Estimated by a model fitted to DFT

orthorhombic Sc2S3 (001)/orthorhombic DyCl3 (001); surrogate r2SCAN+rVV10; work of separation W_sep: 0.32 J m⁻²
cubic K2PtCl6 (111)/monoclinic ZnWO4 (110); surrogate r2SCAN+rVV10; work of separation W_sep: 0.49 J m⁻²
trigonal Ta2N (10-10)/rhombohedral Mo3Te4 (10-11); surrogate r2SCAN+rVV10; work of separation W_sep: 2.34 J m⁻²
hexagonal MgB2 (0001)/orthorhombic K2PtS2 (011); surrogate r2SCAN+rVV10 (remark: this method failed a lab check: work of separation); work of separation W_sep: 0.74 J m⁻²
rhombohedral KLuS2 (10-14)/rhombohedral RbDyO2 (10-14); surrogate r2SCAN+rVV10; work of separation W_sep: 0.71 J m⁻²
Cmcm NiB(110) on I4/mmm XeF2(101); surrogate r2SCAN+rVV10 (remark: this method failed a lab check: work of separation); work of separation W_sep: 1.08 J m⁻²
Pb (111)/SiO2 (110) (rutile structure); surrogate r2SCAN+rVV10 (remark: this method failed a lab check: a work of adhesion's change between two substrates); work of separation W_sep: 0.5 J m⁻²
orthorhombic SrCaGe (001)/orthorhombic Sr2Ge (010); surrogate r2SCAN+rVV10; work of separation W_sep: 1 J m⁻²
R-3m Bi(0001) on C2/m CuAl(001); surrogate r2SCAN+rVV10; work of separation W_sep: 1.02 J m⁻²
Ru (0001)/MgB-terminated MgB2 (10−14) (aluminium diboride structure); surrogate r2SCAN+rVV10 (remark: this method has passed no lab check, and failed one on pairs that react); work of separation W_sep: 3.57 J m⁻²
hexagonal NbB2 (10-11)/cubic Nb3Au (110); surrogate r2SCAN+rVV10; work of separation W_sep: 4.23 J m⁻²
cubic HfRu (110)/cubic NaI (110); surrogate r2SCAN+rVV10 (remark: this method failed a lab check: work of separation); work of separation W_sep: 0.83 J m⁻²
Fm-3m LaS(100) on P4mm BaTiO3(110); surrogate r2SCAN+rVV10 (remark: this method failed a lab check: work of separation); work of separation W_sep: 1.57 J m⁻²
cubic Cu2O (110)/cubic BP (110); surrogate r2SCAN+rVV10; work of separation W_sep: 1.2 J m⁻²
W (110) (Im-3m)/monoclinic As2Te3 (100); surrogate r2SCAN+rVV10 (remark: this method failed a lab check: work of separation); work of separation W_sep: 2.72 J m⁻²
orthorhombic PtSi (101)/cubic Nb3Au (110); surrogate r2SCAN+rVV10; work of separation W_sep: 4.28 J m⁻²